Formula; Space group; Theory; Elastic constant (C66) [GPa]
Sr4Ca8Sb6N3; P-1; ML-r2SCAN+rVV10; 29.5